These calculated values have been blurred a little, so none is exact

Crystal, Symmetry, System, Theory, Remark, Result
ZB GaAs, -, Mg–H complex (Mg_Ga–H_i), approximate HSE06 hybrid DFT, -, pair binding energy (positive = bound) for (Mg_Ga–H_i)[0] formed from Mg_Ga[1-] + H_i[1+] 0.83 eV
alpha-Al2O3, -, Cl–N complex (Cl_O–N_O), approximate HSE06 hybrid DFT, -, pair binding energy (positive = bound) for neutral defects 5.86 eV
baddeleyite (ZrO2), -, Ca–Y complex (Ca_Zr–Y_Zr), approximate HSE06 hybrid DFT, the host may rearrange around Ca_Zr–Y_Zr(0); the host may rearrange around Ca_Zr(0), pair binding energy (positive = bound) for neutral defects 0.77 eV
molybdenite (MoS2), P63/mmc, F–vacancy complex (F_S–V_Mo), approximate HSE06 hybrid DFT, -, pair binding energy (positive = bound) for (F_S–V_Mo)[1-] formed from F_S[0] + V_Mo[1-] 2.17 eV
beta-Si3N4, P63/m, Si–Si complex (Si_N–Si_N), approximate HSE06 hybrid DFT, -, pair binding energy (positive = bound) for (Si_N–Si_N)[2+] formed from Si_N[1+] + Si_N[1+] 0.29 eV
α-quartz SiO2, P3221, N on O's site next to Zr on Si's site, approximate HSE06 hybrid DFT, -, pair binding energy (positive = bound) for (N_O–Zr_Si)[0] formed from N_O[0] + Zr_Si[0] -0.02 eV
diamond cubic Si, -, Au–S complex (Au_Si–S_Si), approximate HSE06 hybrid DFT, -, pair binding energy (positive = bound) for neutral defects 1.94 eV
bixbyite In2O3, Ia-3, Si on In's site next to Zn on In's site, approximate HSE06 hybrid DFT, -, pair binding energy (positive = bound) for neutral defects 2.09 eV
α-quartz GeO2, -, vacancy–H complex (V_O–H_i), approximate HSE06 hybrid DFT, -, pair binding energy (positive = bound) for Fermi energy at mid-gap 0.36 eV
4H-SiC, P63mc, interstitial O next to interstitial O, approximate HSE06 hybrid DFT, O_i–O_i(+2) can rearrange into a lower defect, pair binding energy (positive = bound) for (O_i–O_i)[2+] formed from O_i[1+] + O_i[1+] 0.92 eV
zinc-blende SiGe, F-43m, "P on Si's site next to Sn on Ge's site, an ordered alloy", approximate HSE06 hybrid DFT, P_Si–Sn_Ge(+1) can rearrange into a lower defect; P_Si(+1) can rearrange into a lower defect; Sn_Ge(0) can rearrange into a lower defect, pair binding energy (positive = bound) for (P_Si–Sn_Ge)[1+] formed from P_Si[1+] + Sn_Ge[0] 0.39 eV